ML estimates for materials that may not exist (not first-principles results).

## Mg2BiTlSe5 in Cmc21
ML-r2SCAN, of the electrons alone, at long wavelengths results
birefringence: 0.34

## SnTc2O8 in P-3
ML-HSE06 hybrid DFT results
birefringence: 0.07

## rhombohedral ordered Rb2K0.5Li0.5GaF6 in R-3m
ML-r2SCAN meta-GGA results
birefringence: 0.00

## La2(CO2)F6 in P42/mcm
ML-r2SCANh, of the electrons alone, at long wavelengths results
birefringence: 0.07

## tetragonal SrCa2Ti2H14 in I4/mmm
ML-HSE06 hybrid DFT results
birefringence: 0.10

## YCrBiO6 in P1
ML-r2SCAN, of the electrons alone, at long wavelengths results
birefringence: 0.23

## Cs3Y2Ta3Cu8Se16 in P-1
ML-r2SCAN+U and PBEsol+U results
birefringence: 0.20

## Sc2CBrF9 in Pm
ML-HSE06 hybrid DFT results
birefringence: 0.14

## Ca3SiO5 in P63mc
ML-r2SCAN meta-GGA results
birefringence: 0.01

## monoclinic In2F3 in C2/m
ML-HSE06 hybrid DFT results
birefringence: 0.19

## monoclinic SrRuTeO6 in C2
ML-r2SCAN and HSE06 results
birefringence: 0.39

## monoclinic GdFeGe2O7 in C2/m
ML-HSE06 hybrid DFT results
birefringence: 0.07

## orthorhombic NaZnSiO3(OH) in P212121
ML-HSE06 hybrid DFT results
birefringence: 0.02

## monoclinic Tb4Tm2Mg3Se12 in P21
ML-HSE06 hybrid DFT results
birefringence: 0.04

## rhombohedral KGdO2 in R-3m
ML-HSE06, of the electrons alone, at long wavelengths results
birefringence: 0.16

## CaSnV2O8 in I-4m2
ML-r2SCAN, of the electrons alone, at long wavelengths results
birefringence: 0.21